Estimates, from a fitted model

Specification: ML-estimated conduction-band effective mass of Cr2 Mn1 Se4 (Fd$\bar{3}$m), 2.78 m₀
Specification: ML-estimated band gap of F3 K1 Sr1 (Pm$\bar{3}$m), 10.27 electron volts
Specification: ML-estimated heat of formation of Al1 H6 Rb3, -0.34 eV/atom
Specification: ML-estimated bulk modulus of NaSc0.995Cr0.005GeO4 [Pnma], 103 GPa
Specification: ML-estimated band gap of CaSe0.2Cr0.8O4, 2.69 electron volts
Specification: ML-estimated volume per atom of Na$_{2.7}$K$_{0.3}$CuPHClO$_{5}$, 13.32 Å³/atom
Specification: ML-estimated Debye characteristic temperature of Cu1 V1, 337 kelvin
Specification: ML-estimated unit-cell parameter a of Zr$_{2.86}$N$_{3.44}$S$_{0.56}$ (space group I$\bar{4}$3d), 6.12 Å
Specification: ML-estimated high-frequency dielectric constant of Ag1 O2 Pr1 (space group R$\bar{3}$m), 4.4
Specification: ML-estimated highest phonon frequency of NiPt2, 230 wavenumbers
Specification: ML-estimated static dielectric constant of Dy1 Fe1 S3, 31
Specification: ML-estimated band gap of As1 Li1 P4 S20 Zn7, 2.83 electron volts
Specification: ML-estimated thermal conductivity of Fe4 Lu9 Sb5, 0.0488 W/(cm K)
Specification: ML-estimated Debye characteristic temperature of O1 Sn1 Sr1 Te1, 205 kelvin
Specification: ML-estimated static dielectric constant of Ba2InTa0.75Nb0.25Mo0.02O6.06, 27
Specification: ML-estimated band gap of AgAl$_{0.6}$In$_{0.4}$Te$_{2}$, 1.70 electron volts